amorphous SiO<sub>2</sub>–HfO<sub>2</sub> dielectric stack incorporating a layer of Sr–Ga–O with cation fractions of 75% Sr and 25% Ga by ML-r2SCAN meta-GGA (remark: a learned potential made the glass; this method failed a lab check; the HfO2 is largely crystalline) => ΔVt -0.889 V
amorphous SiO<sub>2</sub>–HfO<sub>2</sub> dielectric stack incorporating a layer of Sm–Ba–O with cation fractions of 75% Sm and 25% Ba by ML-r2SCAN meta-GGA (remark: a learned potential made the glass; this method failed a lab check; the HfO2 is largely crystalline) => ΔVt -0.791 V
amorphous SiO<sub>2</sub>–HfO<sub>2</sub> dielectric stack incorporating a layer of Nb–Sc–O with cation fractions of 75% Nb and 25% Sc by ML-r2SCAN meta-GGA (remark: a learned potential made the glass; this method failed a lab check; the HfO2 is largely crystalline) => ΔVt -0.144 V
amorphous SiO2/HfO2 with an oxide layer of 75% Yb and 25% Ce by ML-r2SCAN meta-GGA (remark: a learned potential made the glass; this method failed a lab check; the HfO2 is largely crystalline) => ΔVt -0.298 V
amorphous SiO<sub>2</sub>–HfO<sub>2</sub> dielectric stack incorporating a layer of Ra–Y–O with cation fractions of 75% Ra and 25% Y by ML-r2SCAN meta-GGA (remark: a learned potential made the glass; this method failed a lab check; the HfO2 is largely crystalline) => ΔVt -0.968 V
amorphous SiO<sub>2</sub>–HfO<sub>2</sub> dielectric stack incorporating a layer of Mo–Be–O with cation fractions of 75% Mo and 25% Be by ML-r2SCAN meta-GGA (remark: a learned potential made the glass; this method failed a lab check; the HfO2 is largely crystalline) => ΔVt -0.121 V
amorphous SiO2/HfO2 with an oxide layer of 75% Y and 25% Cs by ML-r2SCAN meta-GGA (remark: a learned potential made the glass; this method failed a lab check; the HfO2 is largely crystalline) => ΔVt -0.789 V
a-SiO<sub>2</sub>/a-HfO<sub>2</sub> interface with PmO_x interlayer by ML-r2SCAN meta-GGA (remark: a learned potential made the glass; this method failed a lab check; the HfO2 is largely crystalline) => ΔVt -0.546 V